All results below come from a machine-learned surrogate that estimates what the named method would give; none is a calculation or measurement. Some random noise has been added.

For the minimum segregation energy (interface minus semiconductor interior, at the most favourable site) for one Mg atom in place of a host Ge atom at an interface site in the Cr3Ge/Ge(111) stack (remark: an idealized interface), the ML-r2SCAN value is -1.9 eV.
With the ML-HSE06 functional, the pair binding energy (neutral charge states, negative if unbound) for In at a site normally held by Ge and a single H atom replacing Ge side by side in SiGe, ordered as zinc blende (the real alloy is random) works out to 0.78 eV.
Next is interstitial Ru immediately neighbouring As substituting for O in Y2O3 (Ia-3), where ML-HSE06 puts the pair dissociation energy (energy needed to split the neutral pair into isolated neutral defects) at about 4.19 eV.
System: the Ru(0001)/PbO(001) (litharge structure) interface after the addition of 6.3e14 atoms/cm² of N (remark: this method failed a lab check: a work of adhesion's change between two substrates); functional: ML-r2SCAN+rVV10; relaxed work of separation (cost per unit area of detaching the film, with the impurity on the more favourable face): 0.6 J/m2.
For a system consisting of a complex of interstitial Cr and O at an interstitial site at nearest-neighbour separation in Si, the ML-HSE06 neutral binding energy (referenced to the two isolated neutral defects, positive if pairing is favoured) is 0.5 eV.
The ML-r2SCAN number for the minimum segregation energy (interface minus semiconductor interior, at the most favourable site) of the Zr_i defect at the plane of contact between Hf5Ge3 and Si(110) (remark: an idealized interface) is -3.3 eV.
As for the first-neighbour pair formed by Li at a site normally held by Ge and Te occupying one Ge site in germanium, the pair stabilization energy (energy saved by combining two neutral defects into a neutral complex) with ML-HSE06 comes out at 2.6 eV.
Evaluating the dopant segregation energy for Zr at an interstitial site placed at the Y5Ge3 (Mn5Si3 type)-on-Si(111) interface (remark: an idealized interface) with ML-r2SCAN gives -1.74 eV.
